Estimated by a model fitted to DFT

monoclinic ZrO2, nearest-neighbour pair of the V_Zr defect and Fe on the Zr sublattice
functional: ML-HSE06
remark: shallow levels aren't counted
0/-1 charge-state transition energy above the VBM: 1.29 eV

wurtzite GaN, As on N's site next to Na on Ga's site
functional: ML-HSE06
fixed-charge binding energy (q = +1): 1.99 eV